Estimated by a model fitted to DFT

Crystal & Space group & Case & Method & Remark & Result \\
\hline
molybdenite (MoS2) & P63/mmc & Mn on Mo's site next to N on S's site & surrogate HSE06 & - & pair binding energy at total charge 0 0.59 eV \\
rutile SnO2 & - & single P atom replacing O immediately neighbouring a single Na interstitial & ML-estimated HSE06 & shallow levels aren't counted & +2/+1 level below the conduction band minimum 1.18 eV \\
β-Si3N4 & - & As on Si's site next to Lu on Si's site & ML-predicted HSE06 & shallow levels aren't counted & thermodynamic -2/-4 level above the valence band 5.61 eV \\
germanium & - & complex of N in place of one Ge atom and a Cu atom at an interstitial site & ML-HSE06 & - & pair binding energy at total charge 0 1.11 eV \\
4H-SiC & P63mc & Te on C's site next to interstitial Cr & ML-estimated HSE06 & - & binding energy with the Fermi level at the valence band's top -1.5 eV \\
wurtzite GaN & - & Ca substituting for Ga paired with P occupying one Ga site at nearest-neighbour distance & estimated HSE06 & - & binding energy (positive if they attract) (Fermi level at mid-gap) 1.31 eV \\
BN & F-43m & Pd interstitial, q = 0, zinc-blende & estimated HSE06 & - & migration enthalpy 1.28 eV \\
α-quartz GeO2 & P3121 & K atom at an interstitial site beside a P_Ge substitution & surrogate HSE06 & - & binding energy of the +2 complex -0.63 eV \\
monoclinic HfO2 & P21/c & C_Hf-Si_Hf complex & ML-estimated HSE06 & shallow levels aren't counted & transition level for 0/-2 relative to the VBM 4.2 eV \\
corundum (Al2O3) & - & Li on Al's site next to Ta on Al's site & ML-estimated HSE06 & - & neutral complex dissociation energy 10.14 eV \\
β-Ga2O3 & - & F at an O site next to Mo at a Ga site & ML-estimated HSE06 & shallow levels aren't counted & +4/+3 level relative to the VBM 0.96 eV \\
Hf0.5Zr0.5O2 in hafnia's polar orthorhombic form, with Hf and Zr in alternate (001) planes & - & Y occupying one Hf site and substitutional Te on the O site side by side & ML-HSE06 & - & pair binding energy at total charge +7 1.57 eV \\
monoclinic ZrO2 & P21/c & Cr interstitial beside Hf substituting for Zr & estimated HSE06 & - & energy gain upon Hf_Zr(0) + Cr_i(-2) → Hf_Zr–Cr_i(-2) 0.09 eV \\
SrTiO3 & - & N in interstitial configuration with charge +5, tetragonal & surrogate HSE06 & - & migration barrier 1.85 eV \\
orthorhombic Si2N2O & - & Mg_Si-Sn_Si complex & ML-HSE06 & shallow levels aren't counted & transition level above valence band (-1/-2) 2.22 eV \\
zinc-blende InP & - & P monovacancy and Ti occupying one In site side by side & surrogate HSE06 & shallow levels aren't counted & +1/0 transition level relative to the CBM (downward) 0.42 eV \\
La2O3 & - & P_int, q = +1, hexagonal & ML-predicted r2SCAN & - & migration energy 1.2 eV \\
alpha-quartz SiO2 & P3221 & S occupying one O site next to Br substituting for O & ML-predicted HSE06 & - & binding energy with the Fermi level at the valence band's top -0.39 eV \\
periclase (MgO) & - & Ca on the Mg sublattice paired with Zr on the Mg sublattice at nearest-neighbour distance & ML-estimated HSE06 & - & binding energy (positive if they attract) (Fermi level at the conduction band's bottom) 0.18 eV \\
wurtzite AlN & - & single Ni interstitial with interstitial Be as its nearest neighbour & ML-predicted HSE06 & - & energy lowering upon pairing, Be_i(+2) + Ni_i(+2) → Be_i–Ni_i(+4) -1.85 eV \\
zinc-blende GaAs & F-43m & complex of the Fe-on-Ga substitution and the C-on-As substitution at nearest-neighbour separation & estimated HSE06 & - & binding energy (positive if they attract) (C_As(-1) + Fe_Ga(0) → C_As–Fe_Ga(-1)) 0.01 eV \\
CdTe & F-43m & interstitial Ge atom in charge state 0, zinc-blende & surrogate HSE06 & - & kinetic barrier to long-range diffusion 0.59 eV \\
InGaZnO4 & P2/m & interstitial Mn atom and the S_O substitutional defect on neighbouring sites, an ordered alloy & ML-estimated HSE06 & shallow levels aren't counted & +6/+5 thermodynamic level below the CBM 2.88 eV \\
rutile TiO2 & - & Be on Ti's site next to C on O's site & ML-predicted HSE06 & - & binding energy (attraction positive) for Be_Ti(-2) + C_O(+4) → Be_Ti–C_O(+2) 1.88 eV \\